ML-r²SCAN predicts that HoPtGe (Pnma) has a bulk modulus of 137 GPa.
ML-r²SCAN predicts that BaCaPb$_2$Sn$_2$ (R$\bar{3}$m) has a bulk modulus of 34.7 GPa.